According to ML-HSE06 + SOC, InAs/MgS, (110) orientation, at the in-plane lattice constant of InAs (remark: this method failed a lab check) has a band offset VBM(InAs) − VBM(MgS) of 2.05 eV. At the ML-HSE06 + SOC level, ZnTe/Hg₀.₆₈₇₅Zn₀.₂₅Cd₀.₀₆₂₅Se, (001) orientation, at the in-plane lattice constant of InP (remark: this method failed a lab check) shows a band offset VBM(ZnTe) − VBM(Hg₀.₆₈₇₅Zn₀.₂₅Cd₀.₀₆₂₅Se) of 0.44 eV. At the ML-HSE06 + SOC level, Si0.71875Ge0.28125/Si0.6875Ge0.28125Sn0.03125 on Si0.75Ge0.25(001) (remark: this method failed a lab check) shows a band offset VBM(Si₀.₇₁₈₇₅Ge₀.₂₈₁₂₅) − VBM(Si₀.₆₈₇₅Ge₀.₂₈₁₂₅Sn₀.₀₃₁₂₅) of -0.11 eV. At the ML-HSE06 + SOC level, GaAs/Ga₀.₀₆₂₅In₀.₉₃₇₅As, (001) orientation, at the in-plane lattice constant of In₀.₈₇₅Al₀.₁₂₅As (remark: this method failed a lab check) shows a band offset VBM(GaAs) − VBM(In₀.₉₃₇₅Ga₀.₀₆₂₅As) of 0.26 eV. According to ML-HSE06 + SOC, Ge/In₀.₀₆₂₅Ga₀.₉₃₇₅As₀.₆₂₅Sb₀.₃₇₅, (001) orientation, at the in-plane lattice constant of Si₀.₂₅Ge₀.₇₅ (remark: this method failed a lab check) has a band offset VBM(Ge) − VBM(In₀.₀₆₂₅Ga₀.₉₃₇₅As₀.₆₂₅Sb₀.₃₇₅) of 0.02 eV. According to ML-HSE06 + SOC, In0.375Ga0.625As/GaP on GaAs(110) (remark: this method failed a lab check) has a band offset VBM(In₀.₃₇₅Ga₀.₆₂₅As) − VBM(GaP) of 0.54 eV. According to ML-HSE06 + SOC, In₀.₁₈₇₅Al₀.₅Ga₀.₃₁₂₅P/GaAs, (001) orientation, at the in-plane lattice constant of InP (remark: this method failed a lab check) has a band offset VBM(In₀.₁₈₇₅Al₀.₅Ga₀.₃₁₂₅P) − VBM(GaAs) of -0.57 eV. According to ML-HSE06 + SOC, Al₀.₆₂₅In₀.₃₇₅P/GaP, (110) orientation, at the in-plane lattice constant of In₀.₁₂₅Al₀.₈₇₅As (remark: this method failed a lab check) has a band offset VBM(In₀.₃₇₅Al₀.₆₂₅P) − VBM(GaP) of -0.47 eV.